These calculated values have been blurred a little, so none is exact

approximate r2SCAN meta-GGA run on ordered zinc blende Si₀.₅Ge₀.₅, Sb interstitial migration, +1 charge state (remark: In r2SCAN a form with the displaced host atom further from the guest, or the host further rearranged, lies up to 0.2 eV below the lowest compact form; In r2SCAN the search met a form with two or more host atoms on other elements' sites, 1.3 eV under the path's top) finished: migration barrier (in all three dimensions) = 0.95 eV